ML estimates for materials that may not exist:

We ran ML-DFT (r2SCAN) on an amorphous SiO2/HfO2 stack with an oxide layer whose cations are 50% dysprosium and 50% zirconium at a combined areal density of 10.9×10¹⁴ cm⁻² (remark: a learned potential made the glass; this method failed a lab check; the HfO2 is largely crystalline) and found that its change in threshold voltage is -0.233 V.

We ran ML-DFT (r2SCAN) on the (10-11) surface of CaGd2Ge6 [P6/mmm] and found that its work function φ is 3.98 eV.